Approximate values: calculated results with some random noise added.

Method: approximate r²SCAN (VASP, relaxed); property: ΔΦBn; structure: interface sample 1 of amorphous Ti₀.₆₂(Si,Ge)0.38 on Si₀.₅Ge₀.₅ with the Si atom at site 4 in layer 1 (2 Ti and 3 Ge neighbours) replaced by P; value: about -0.12 eV.
The approximate r²SCAN (VASP, relaxed) result for the ΔΦBn of C for Si in the film (site 3, with 3 Ni and 2 Si as neighbours) at a contact of amorphous Ni0.50Si0.50 on Si, sample 3 is about 0.0 eV.
The value we adopt for the approximate r²SCAN (VASP, relaxed) ΔΦBn of sulfur incorporated in the film on the germanium site surrounded by 6 titanium and 2 germanium atoms (site 9) in sample 2 of germanium contacted with amorphous Ti₀.₅₀Ge₀.₅₀ is 0.0 eV.
In the approximate HSE06 with spin–orbit coupling description of wide sample 3 of the Si₀.₅Ge₀.₅/amorphous Ti₀.₅₀(Si,Ge)0.50 interface with Ga in place of Si at site 1 of layer 3 (surrounded by 1 Ge and 3 Si), the ΔΦBn is 0.3 eV.
The short answer is that the approximate r²SCAN (VASP, relaxed) ΔΦBn for substitutional As on Si site 1 (3 Ti and 3 Si neighbors) in layer 1 of the a-Ti₀.₅₀Si₀.₅₀/Si interface (sample 11) is about 0.04 eV.
Approximate r²SCAN (Ansatz, on VASP's structure, k points: 4) ΔΦBn for arsenic incorporated in the film on the silicon site surrounded by 6 titanium and 2 silicon atoms (site 8) in sample 1 of silicon contacted with amorphous Ti₀.₆₂Si₀.₃₈: about 0.07 eV.
For the Sb-on-Ge defect in atomic layer 4 (site 3, next to 1 Ge and 3 Si atoms) of the Si₀.₅Ge₀.₅/amorphous Ti₀.₅₀(Si,Ge)0.50 junction, sample 6, the ΔΦBn expected from approximate HSE06 with spin–orbit coupling is -0.71 eV.
At the approximate r²SCAN (VASP, relaxed, spin orbit: False) level, the ΔΦBn for tin incorporated in the film on the silicon site surrounded by 6 zirconium and 3 silicon atoms (site 3) in sample 2 of silicon contacted with amorphous Zr₀.₅₀Si₀.₅₀ is 0.0 eV.
The value we adopt for the approximate r²SCAN (VASP, unrelaxed, k points: 4, spin orbit: False) ΔΦBn of the In-on-Ge defect in atomic layer 5 (site 3, next to 2 Ge and 2 Si atoms) of the Si₀.₅Ge₀.₅/amorphous Ti₀.₅₀(Si,Ge)0.50 junction, sample 10 is 0.6 eV.
Estimated ΔΦBn for Sn substituting for Si in atomic plane 3 of the interface between amorphous Ti₀.₃₃(Si,Ge)0.67 and Si₀.₅Ge₀.₅ (site 2, coordinated by 1 Ge and 3 Si, sample 4) (approximate r²SCAN (VASP, relaxed, k points: 4, spin orbit: False)): about 0.04 eV.
For an amorphous Ti₀.₅₀(Si,Ge)0.50 contact on Si₀.₅Ge₀.₅ (sample 14) with B next to 1 Ti, 1 Ge and 2 Si atoms at void site 1 of the film, we find the approximate r²SCAN (VASP, relaxed) ΔΦBn to be about 0.09 eV.
The ΔΦBn obtained with approximate r²SCAN (VASP, relaxed, spin orbit: False) for substitutional Sb on Si site 3 (2 Ti and 4 Si neighbors) in layer 2 of the a-Ti₀.₅₀Si₀.₅₀/Si interface (sample 14) is about 0.07 eV.
The short answer is that the approximate HSE06 (Ansatz, unrelaxed, k points: 2) ΔΦBn for arsenic incorporated in the film on the silicon site surrounded by 6 titanium and 3 silicon atoms (site 9) in sample 1 of silicon contacted with amorphous Ti₀.₅₀Si₀.₅₀ is 0.00 eV.
Our approximate r²SCAN (VASP, relaxed) estimate of the ΔΦBn for In for Si in plane 3 (site 1, with 2 Ge and 2 Si as neighbours) at a contact of amorphous Ti0.50(Si,Ge)0.50 on Si0.5Ge0.5, sample 10 is 0.24 eV.
